| Formula | Space group | Case | Method | Remark | Result |
|---|---|---|---|---|---|
| KGa(CO3)2 | R-3, no. 148 | neutral missing C atom (v_{C}), C-rich | ML-r2SCAN | - | formation energy 7.0 eV |
| Ba2GeS4 | P2_1/m, no. 11 | - | ML-r2SCAN | - | electronic permittivity by r2SCAN 4.6 |
| amorphous zinc germanium tin silicon oxide (Ge/(Zn+Ge+Sn+Si) = 0.3, Sn/(Zn+Ge+Sn+Si) = 0.25, Si/(Zn+Ge+Sn+Si) = 0.1) | - | - | ML-r2SCAN+rVV10 | a learned potential made the glass | formation energy -1.8 eV/atom |
| Sb2AsSe2 | C2/m, no. 12 | H at an interstitial site (H_{i}) | ML-r2SCAN+rVV10 with HSE06 band edges | further charges may be stable | transition level above valence band (+1/0) 0.4 eV |
| amorphous tungsten aluminum tin oxide (W0.81Al0.1Sn0.09O2.76) | - | - | ML-r2SCAN+rVV10 | a learned potential made the glass | Young's modulus 41 GPa |
| Pb3Ti2O7 | Imm2, no. 44 | at 300 K | ML-r2SCAN | - | isotopically pure lattice thermal conductivity 1.9 W/(m K) |
| Nb2RuIn | P4/mmm, no. 123 | - | ML-r2SCAN | - | plasma frequency 4.7 eV |
| monolayer BiOCl on TiSe2 | - | - | ML-r2SCAN+rVV10 | - | unrelaxed work of separation 0.2 J/m² |
| Ge3N4 | P31c | neutral Ge vacancy, Ge-rich | ML-r2SCAN | - | formation energy 6.7 eV |
| junction between AlP1−xSbx (x = 0.6875) and InxAl1−xAs (x = 0.875), (001) orientation, at the in-plane lattice constant of InP | - | - | ML-HSE06 + spin-orbit coupling | this method failed a lab check | electron barrier from the first layer into the second -0.8 eV |
| Mg6Nb5Pt | Immm, no. 71 | - | ML-r2SCAN | - | formation energy 0.0 eV/atom |
| Ga8Si3SnTe5S15 | Cmc2_1, no. 36 | - | ML-r2SCAN+rVV10 | - | predicted band gap 1.2 eV |
| Sn3Mg4 | R-3m, no. 166 | - | ML-r2SCAN, from the Fermi surface | - | mean plasma frequency 6.0 eV |
| LaMgPdAg | R3m | - | ML-r2SCAN | - | bulk modulus 63 GPa |
| CsAsSe2 | Pbca | N on Se's site | ML-HSE06 | further charges may be stable | transition level above valence band (0/-1) 0.7 eV |
| In3FePb4O10 | P4/nnc, no. 126 | - | ML-r2SCAN | - | mean lattice thermal conductivity with one isotope of each element at 300 K by the Boltzmann equation in r2SCAN 2.1 W/(m K) |
| TiCrNiTe4 | P-3m1, no. 164 | - | ML-r2SCAN | - | formation energy -0.5 eV/atom |
| ZrNb8 (001) | I4/mmm, no. 139 | - | ML-r2SCAN | - | surface energy 2.1 J/m2 |
| Ba3Al2F12 | Pnnm, no. 58 | Mn dopant on an Al site (Mn_{Al}) | ML-HSE06 | further charges may be stable | transition level above valence band (+1/0) 2.3 eV |
| InSbS | Pnma, no. 62 | Ge dopant on a Sb site (Ge_{Sb}) | ML-HSE06 | further charges may be stable | transition level above valence band (0/-1) 0.4 eV |
| AlSiSe3 | R-3, no. 148 | - | ML-r2SCAN | - | electronic permittivity 6.9 |
| Re3Hf on amorphous HfSiO4 | - | - | ML-r2SCAN | a learned potential made the glass; this method failed a lab check | effective work function 4.1 eV |
| C16H16CaO5S | Cmc2_1, no. 36 | - | ML-HSE06 | - | predicted band gap 4.5 eV |
| CoIrO3 | P63/mmc | neutral O vacancy, O-rich | ML-r2SCAN+U | - | formation energy 3.1 eV |